Predictions of a model fitted to DFT for real and hypothetical materials (not calculations)

With ML-r2SCAN meta-GGA, we obtain for Er2V2Si2C (C2/m) an electrical resistivity at 300 K of 49 micro-ohm cm.
With ML-r2SCAN meta-GGA, we obtain for the (010) surface plane of MgBe₂(AsO₄)₂ (P2₁/c) an ionization energy of 7.95 eV.